* hexagonal BAs(0001) with a cubic GeTe(100) overlayer: ML-r²SCAN+rVV10 with HSE06 band edges VBO (film − the substrate) 0.78 eV
* hexagonal perovskite Ba$_5$Nb$_4$O$_{15}$(0001) with a cubic HfPdSn(100) overlayer: ML-r²SCAN+rVV10 with HSE06 band edges VBO (film − the substrate) 3.34 eV
* orthorhombic GeS(100) with a rock-salt LiI(110) overlayer, fit 2: ML-r²SCAN+rVV10 with HSE06 band edges VBO (film − the substrate) -1.08 eV
* InSe(0001) (P6$_3$/mmc) with a hexagonal CdS(11$\bar{2}$0) overlayer: ML-r²SCAN+rVV10 with HSE06 band edges VBO (film − the substrate) -0.70 eV
* tetragonal Si$_3$Ge(112) [diamond structure (110)] with a cubic ZnAl$_2$O$_4$(110) overlayer: ML-r²SCAN+rVV10 with HSE06 band edges VBO (film − the substrate) -3.84 eV
* tetragonal LuPO$_4$(110) with an orthorhombic Tl$_2$BeF$_4$(001) overlayer: ML-r²SCAN+rVV10 with HSE06 band edges VBO (film − the substrate) 0.69 eV
* rhombohedral Al$_2$O$_3$(01$\bar{1}$2) with a zircon-type HfSiO$_4$(100) overlayer: ML-r²SCAN+rVV10 with HSE06 band edges VBO (film − the substrate) -0.37 eV
* chalcopyrite AgAlTe$_2$(101) with a perovskite GdGaO$_3$(110) overlayer: ML-r²SCAN+rVV10 with HSE06 band edges (remark: 4f levels left out) VBO (film − the substrate) -3.12 eV
* Fm-3m NaF(100) on P3121 AlPO4(10-10): ML-r²SCAN+rVV10 with HSE06 band edges VBO (film − the substrate) 1.48 eV
* trigonal GeO$_2$(10$\bar{1}$0) with a tetragonal LaOBr(001) overlayer: ML-r²SCAN+rVV10 with HSE06 band edges VBO (film − the substrate) 1.46 eV
* orthorhombic Cu$_2$CdGeS$_4$(110) with a scheelite-type CaZnF$_4$(101) overlayer: ML-r²SCAN+rVV10 with HSE06 band edges VBO (film − the substrate) -4.07 eV
* P4/nmm LaOCl(001) on Fm-3m NiO(100): ML-r²SCAN+rVV10 with HSE06 band edges VBO (film − the substrate) -2.58 eV
* trigonal TiS$_2$(0001) with a hexagonal CdSe(10$\bar{1}$0) overlayer: ML-r²SCAN+rVV10 with HSE06 band edges VBO (film − the substrate) -0.15 eV
* tetragonal Sr$_2$TiO$_4$(001) with a cubic BaF$_2$(110) overlayer: ML-r²SCAN+rVV10 with HSE06 band edges VBO (film − the substrate) -3.80 eV
* monoclinic ZnWO$_4$(110) with an orthorhombic AlGaN$_2$(010) [wurtzite (10-10)] overlayer: ML-r²SCAN+rVV10 with HSE06 band edges VBO (film − the substrate) 1.58 eV
* rhombohedral ZrCl$_2$(0001) with an orthorhombic Ta$_3$N$_5$(001) overlayer: ML-r²SCAN+rVV10 with HSE06 band edges VBO (film − the substrate) -0.42 eV
* rhombohedral InSe(0001) with a cubic KCl(110) overlayer: ML-r²SCAN+rVV10 with HSE06 band edges VBO (film − the substrate) -1.67 eV
* Pnma GeS(100) on Cmcm InI(001), fit 3: ML-r²SCAN+rVV10 with HSE06 band edges VBO (film − the substrate) -0.18 eV
* R-3 BaSnF6(01-12) on Fm-3m CeO2(110): ML-r²SCAN+rVV10 with HSE06 band edges VBO (film − the substrate) -3.83 eV
* orthorhombic GeS(001) with a SiO$_2$(100) (I$\bar{4}$2d) overlayer, fit 3: ML-r²SCAN+rVV10 with HSE06 band edges VBO (film − the substrate) -4.18 eV
* P63/mmc SrIn2P2(0001) on R-3m NaScO2(10-14): ML-r²SCAN+rVV10 with HSE06 band edges VBO (film − the substrate) 3.08 eV
* cubic SrSe(100) with a cubic Dy$_2$O$_3$(110) overlayer: ML-r²SCAN+rVV10 with HSE06 band edges (remark: 4f levels left out) VBO (film − the substrate) -1.82 eV
* P42/mnm MnF2(101) on I41/amd LuAsO4(110): ML-r²SCAN+rVV10 with HSE06 band edges VBO (film − the substrate) 1.36 eV
* tetragonal ZnGeAs$_2$(110) with a phase III KNO$_3$(11$\bar{2}$0) overlayer, fit 2: ML-r²SCAN+rVV10 with HSE06 band edges VBO (film − the substrate) -4.02 eV
* tetragonal FeF$_2$(001) with a cubic Si(110) overlayer: ML-r²SCAN+rVV10 with HSE06 band edges VBO (film − the substrate) 1.35 eV
* P-421m AgYTe2(100) on P63mc BeO(11-20): ML-r²SCAN+rVV10 with HSE06 band edges VBO (film − the substrate) 2.87 eV
* half-Heusler YPtSb(110) with a cubic GaSb(110) overlayer: ML-r²SCAN+rVV10 with HSE06 band edges VBO (film − the substrate) -0.56 eV
* P-4m2 AlGaAs2(100) [zincblende (110)] on Fddd Ag2SO4(011): ML-r²SCAN+rVV10 with HSE06 band edges VBO (film − the substrate) 2.31 eV
* tetragonal PtS(101) with a tetragonal MgF$_2$(100) overlayer: ML-r²SCAN+rVV10 with HSE06 band edges VBO (film − the substrate) -5.56 eV
* cubic CdS(110) with a trigonal La$_2$O$_2$S(01$\bar{1}$1) overlayer: ML-r²SCAN+rVV10 with HSE06 band edges VBO (film − the substrate) -0.27 eV
* orthorhombic Ca$_3$SiO(100) with a hexagonal WS$_2$(0001) overlayer: ML-r²SCAN+rVV10 with HSE06 band edges VBO (film − the substrate) -1.24 eV
* F-43m GaSb(110) on I-42d AgInSe2(101): ML-r²SCAN+rVV10 with HSE06 band edges VBO (film − the substrate) 0.91 eV